Machine-learning estimates for known or invented materials:

Q: What does an ML model of a dielectric-dependent hybrid + SOC give for the KNbO₃/BaSnO₃ interface, pseudomorphic on NaNbO₃(001) (remark: this method failed a lab check)?
A: The band offset VBM(KNbO₃) − VBM(BaSnO₃) is 0.40 eV.

Q: What does ML-r²SCAN+rVV10 with HSE06 band edges give for trigonal Mg₃Sb₂(101̄1) with a cubic LiH(100) overlayer?
A: The band offset VBM(LiH) − VBM(Mg₃Sb₂) is -2.22 eV.

Task: estimate the ML-r²SCAN+rVV10 result for amorphous In96Ge4 oxide (remark: a learned potential made the glass).
Answer: mass density (ρ) 6.81 g/cm^3

Q: What does ML-r²SCAN give for a single germanium impurity atom in Au?
A: The solution energy E_sol (elemental solute reference) is 0.65 eV.